Compound & Space group & Method & r2SCAN gap without SOC [eV] \\
\hline
RbICl$_4$ & C2/c, No. 15 & ML-r2SCAN meta-GGA & 2.7 \\
Pb$_3$Al$_{10}$SiO$_{20}$ & C2/m, No. 12 & ML-r2SCAN meta-GGA & 3.9 \\